# A fitted model's guesses for materials that may not exist (not calculations)

At the ML-r²SCAN+rVV10 with HSE06 band edges level, Im-3m Nb(110) on Fm-3m LiH(100), fit 2 (remark: this method failed a lab check) shows a Schottky barrier Φ_n of 0.7 eV.

According to ML-r²SCAN+rVV10 with HSE06 band edges, the tetragonal In(110)/rhombohedral B(11-20) interface (remark: this method failed a lab check) has a Schottky barrier Φ_n of 1.8 eV.

According to ML-r²SCAN+rVV10 with HSE06 band edges, the hexagonal YSi2(10-10)/hexagonal BN(0001) interface (remark: this method failed a lab check) has a Schottky barrier Φ_n of 2.9 eV.

At the ML-r²SCAN+rVV10 with HSE06 band edges level, Pm-3n Nb3Sn(100) on I-42d ZnSiAs2(100), fit 2 (remark: this method failed a lab check) shows a Schottky barrier Φ_n of 1.1 eV.

At the ML-r²SCAN+rVV10 with HSE06 band edges level, the hexagonal TaB2(10-11)/tetragonal ScVO4(101) interface (remark: this method failed a lab check) shows a Schottky barrier Φ_n of 0.4 eV.

At the ML-r²SCAN+rVV10 with HSE06 band edges level, the rhombohedral PtTe(0001)/cubic AlSb(111)B interface, fit 3 (remark: this method failed a lab check) shows a Schottky barrier Φ_n of 1.3 eV.

At the ML-r²SCAN+rVV10 with HSE06 band edges level, the cubic Al(100)/orthorhombic SrHfO3(001) interface (remark: this method failed a lab check) shows a Schottky barrier Φ_n of 1.1 eV.

At the ML-r²SCAN+rVV10 with HSE06 band edges level, the cubic Pd3Sn(100)/hexagonal InGaO3(10-12) interface (remark: this method failed a lab check) shows a Schottky barrier Φ_n of 0.2 eV.

According to ML-r²SCAN+rVV10 with HSE06 band edges, the tetragonal Ta2Si(112)/orthorhombic BeAl2O4(100) interface (remark: this method failed a lab check) has a Schottky barrier Φ_n of 4.2 eV.

According to ML-r²SCAN+rVV10 with HSE06 band edges, Fm-3m Al(100) on Pnnm RuAs2(010) (remark: this method failed a lab check) has a Schottky barrier Φ_n of -0.1 eV.

According to ML-r²SCAN+rVV10 with HSE06 band edges, the cubic Cr(100)/cubic KCl(100) interface, fit 2 (remark: this method failed a lab check) has a Schottky barrier Φ_n of 1.3 eV.

According to ML-r²SCAN+rVV10 with HSE06 band edges, the tetragonal TaO2(100)/orthorhombic In4Se3(010) interface (remark: this method failed a lab check) has a Schottky barrier Φ_n of 0.0 eV.

According to ML-r²SCAN+rVV10 with HSE06 band edges, the cubic ScSe(100)/tetragonal InGaAs2(112) [zincblende (110)] interface (remark: this method failed a lab check) has a Schottky barrier Φ_n of 0.1 eV.

At the ML-r²SCAN+rVV10 with HSE06 band edges level, the hexagonal Zr5Al3C(10-10)/cubic BP(110) interface (remark: this method failed a lab check) shows a Schottky barrier Φ_n of 1.1 eV.

At the ML-r²SCAN+rVV10 with HSE06 band edges level, the cubic Al(100)/cubic Na2Te(111) interface, fit 2 (remark: this method failed a lab check) shows a Schottky barrier Φ_n of 1.4 eV.

According to ML-r²SCAN+rVV10 with HSE06 band edges, the hexagonal WN(0001)/monoclinic BaO2H2(001) interface (remark: this method failed a lab check) has a Schottky barrier Φ_n of 2.6 eV.

According to ML-r²SCAN+rVV10 with HSE06 band edges, the hexagonal ThNi2(10-10)/orthorhombic BaCu2S2(001) interface (remark: this method failed a lab check) has a Schottky barrier Φ_n of 1.3 eV.

At the ML-r²SCAN+rVV10 with HSE06 band edges level, the cubic Pt(111)/tetragonal TlInTe2(110) interface (remark: this method failed a lab check) shows a Schottky barrier Φ_n of 0.2 eV.

At the ML-r²SCAN+rVV10 with HSE06 band edges level, the cubic HoHg(111)/cubic Rb2PbCl6(111) interface (remark: this method failed a lab check; 4f levels left out) shows a Schottky barrier Φ_n of -0.6 eV.

At the ML-r²SCAN+rVV10 with HSE06 band edges level, the cubic Pt(110)/orthorhombic AlGaN2(010) [wurtzite (10-10)] interface (remark: this method failed a lab check) shows a Schottky barrier Φ_n of 2.5 eV.

According to ML-r²SCAN+rVV10 with HSE06 band edges, the hexagonal Hf(10-11)/Cu2ZnGeTe4(001) [I-42m] interface, fit 2 (remark: this method failed a lab check) has a Schottky barrier Φ_n of 0.2 eV.

According to ML-r²SCAN+rVV10 with HSE06 band edges, Fm-3m TiN(100) on Cm InGa3N4(010) [wurtzite (11-20)] (remark: this method failed a lab check) has a Schottky barrier Φ_n of 0.1 eV.

According to ML-r²SCAN+rVV10 with HSE06 band edges, Fm-3m Au(111) on Pbcn MgNb2O6(010), fit 2 (remark: this method failed a lab check) has a Schottky barrier Φ_n of 1.8 eV.

At the ML-r²SCAN+rVV10 with HSE06 band edges level, the tetragonal NbP(101)/orthorhombic MgB7(011) interface (remark: this method failed a lab check) shows a Schottky barrier Φ_n of 1.0 eV.